According to ML-PBE0, La3GaO6 (space group R-3c, rhombohedral) has an estimated direct gap Eg^dir of 5.93 eV. At the ML-r²SCAN level, BaCuS2O6 (space group C2/c, monoclinic) (T/K = 300) shows a frequency at which the normalised accumulated lattice thermal conductivity reaches 90% of 193 cm^-1. According to ML-r²SCAN+rVV10, Mg(0001) deposited on RuB2(210) (remark: this method failed a lab check) has a work of adhesion (lesser of the work of separation and twice the metal surface energy) of 1.34 J m-2. At the ML-r²SCAN level, SrRhZn3 (space group P4/nmm) shows a fraction of incident sunlight absorbed by an opaque specimen of 42.1 %.